Estimates for ideal, clean interfaces

compound; theory; work of separation [J/m²]
Pbcm PbO(100) on Ibam SiS2(100); surrogate r2SCAN+rVV10; 0.15
P4/nmm SrHCl(001) on C2/c NdB3O6(10-1); surrogate r2SCAN+rVV10; 0.32